Estimated by a model fitted to DFT

ML-estimated r2SCAN run on SiC in P63mc, Sn on the C site paired with a C vacancy [-2], 4H finished: migration energy = 4.63 eV